Machine-learning estimates (not first-principles results).

Calculations on Ca3C3Se in Cccm with ML-r2SCAN meta-GGA yield a predicted direct band gap deformation potential ∂E_g,dir/∂ln V of 0.43 eV.
With ML-r2SCAN meta-GGA, we obtain for La5Y10Ti9N27 in P63/mmc a predicted direct band gap deformation potential ∂E_g,dir/∂ln V of 1.12 eV.
Calculations on AlNb3(PO4)6 in Pmmn, orthorhombic with ML-r2SCAN meta-GGA yield a predicted direct band gap deformation potential ∂E_g,dir/∂ln V of -2.86 eV.
Calculations on Y2V3O9 in P21, monoclinic with ML-r2SCAN+U yield a predicted direct band gap deformation potential ∂E_g,dir/∂ln V of 2.09 eV.
With ML-r2SCAN meta-GGA, we obtain for copper metaphosphate in C2/c, monoclinic a predicted direct band gap deformation potential ∂E_g,dir/∂ln V of 0.74 eV.
With ML-r2SCAN meta-GGA, we obtain for NaIn5S8 in F-43m, cubic a predicted direct band gap deformation potential ∂E_g,dir/∂ln V of -5.12 eV.
Calculations on LiLa2HO3 in Immm, orthorhombic with ML-r2SCAN meta-GGA yield a predicted direct band gap deformation potential ∂E_g,dir/∂ln V of 0.06 eV.
With ML-r2SCAN meta-GGA, we obtain for YGeS3 in P21/c a predicted direct band gap deformation potential ∂E_g,dir/∂ln V of 0.61 eV.
With ML-r2SCAN+rVV10, we obtain for Cs6BaIn4P6 in P-1, triclinic a predicted direct band gap deformation potential ∂E_g,dir/∂ln V of -1.59 eV.
Calculations on C24Br20AlCl4P in I-4, tetragonal with ML-r2SCAN+rVV10 yield a predicted direct band gap deformation potential ∂E_g,dir/∂ln V of 0.31 eV.
With ML-r2SCAN meta-GGA, we obtain for barium selenite in Pnma, orthorhombic a predicted direct band gap deformation potential ∂E_g,dir/∂ln V of 0.76 eV.
Calculations on Sm2Y2TiWO12 in Immm, orthorhombic with ML-r2SCAN meta-GGA (remark: 4f levels left out) yield a predicted direct band gap deformation potential ∂E_g,dir/∂ln V of -0.31 eV.
With ML-r2SCAN+rVV10, we obtain for Cu2As4S3Cl2 in P21/m, monoclinic a predicted direct band gap deformation potential ∂E_g,dir/∂ln V of 0.20 eV.
Calculations on Cs2Y2ZrSe6 in C2/m, monoclinic with ML-r2SCAN+rVV10 yield a predicted direct band gap deformation potential ∂E_g,dir/∂ln V of 1.55 eV.
Calculations on C8H20Br4O2Pb in P21/c, monoclinic with ML-r2SCAN+rVV10 yield a predicted direct band gap deformation potential ∂E_g,dir/∂ln V of 0.90 eV.
With ML-r2SCAN meta-GGA, we obtain for Mg4OF6 in P63mc a predicted direct band gap deformation potential ∂E_g,dir/∂ln V of -6.26 eV.
With ML-r2SCAN meta-GGA, we obtain for CuLu5S8 in F-43m, cubic a predicted direct band gap deformation potential ∂E_g,dir/∂ln V of 1.70 eV.
With ML-r2SCAN+U, we obtain for K8Fe2O7 in P21/c a predicted direct band gap deformation potential ∂E_g,dir/∂ln V of -3.16 eV.
With ML-r2SCAN+U, we obtain for BaSeF7 in P21/m a predicted direct band gap deformation potential ∂E_g,dir/∂ln V of 0.33 eV.
Calculations on H2SeO4 in C2/c with ML-r2SCAN+rVV10 yield a predicted direct band gap deformation potential ∂E_g,dir/∂ln V of -0.07 eV.
With ML-r2SCAN meta-GGA, we obtain for HgBeSe2 in P-4m2, tetragonal a predicted direct band gap deformation potential ∂E_g,dir/∂ln V of -2.54 eV.
Calculations on NaSnF5 in P3m1, trigonal with ML-r2SCAN meta-GGA yield a predicted direct band gap deformation potential ∂E_g,dir/∂ln V of -1.04 eV.
Calculations on Na9Co2O7 in Pca21, orthorhombic with ML-r2SCAN+U yield a predicted direct band gap deformation potential ∂E_g,dir/∂ln V of 0.29 eV.
With ML-r2SCAN+U, we obtain for InTcO4 in P21/c, monoclinic a predicted direct band gap deformation potential ∂E_g,dir/∂ln V of 0.76 eV.
With ML-r2SCAN+U, we obtain for Mg14MnTiO16 in Pmmm, orthorhombic a predicted direct band gap deformation potential ∂E_g,dir/∂ln V of -5.21 eV.
Calculations on dicalcium ruthenate in I4/mmm, tetragonal with ML-r2SCAN meta-GGA yield a predicted direct band gap deformation potential ∂E_g,dir/∂ln V of 0.07 eV.
Calculations on Ba5Au2O8 in I4/mmm, tetragonal with ML-r2SCAN meta-GGA yield a predicted direct band gap deformation potential ∂E_g,dir/∂ln V of 0.07 eV.
Calculations on LaMg2MnGaP4 in P21/c with ML-r2SCAN+rVV10 yield a predicted direct band gap deformation potential ∂E_g,dir/∂ln V of 1.09 eV.
With ML-r2SCAN meta-GGA, we obtain for Rb3AuH6 in I4/mmm, tetragonal a predicted direct band gap deformation potential ∂E_g,dir/∂ln V of 1.68 eV.
With ML-r2SCAN+U, we obtain for CuTa3O6 in Pnna, orthorhombic a predicted direct band gap deformation potential ∂E_g,dir/∂ln V of -0.77 eV.
With ML-r2SCAN meta-GGA, we obtain for Na2SrZnAs2 in Pmc21, orthorhombic a predicted direct band gap deformation potential ∂E_g,dir/∂ln V of -3.09 eV.
With ML-r2SCAN meta-GGA, we obtain for alforsite (barium chlorophosphate) a predicted direct band gap deformation potential ∂E_g,dir/∂ln V of -4.09 eV.